These calculated values have been blurred a little, so none is exact

| compound | symmetry | system | method | remark | result |
|---|---|---|---|---|---|
| ZB InP | - | beryllium-magnesium pair (BeIn–MgIn) | approximate HSE06 hybrid DFT | - | binding energy E_b for neutral defects (energy cost of separating the pair) 0.26 eV |
| HfSiO4 | I41/amd | N on O's site next to Ti on Hf's site | approximate HSE06 hybrid DFT | N_O–Ti_Hf(+5) may not be converged; the host may rearrange around N_O–Ti_Hf(+5); N_O(+5) may not be converged; the host may rearrange around N_O(+5) | binding energy E_b for Fermi energy at the valence band edge (energy cost of separating the pair) 0.11 eV |